Estimated by a model fitted to DFT

TmAu(100) (Pm-3m) with a Ni3Ge(111) (Pm-3m) overlayer was studied in ML-predicted r²SCAN+rVV10, where its interfacial work of separation equals 3.4 J/m2.
Fm-3m HfN(100) on F-43m InP(110) was studied in ML-predicted r²SCAN+rVV10 (remark: this method failed a lab check: work of separation), where its interfacial work of separation equals 1.35 J/m2.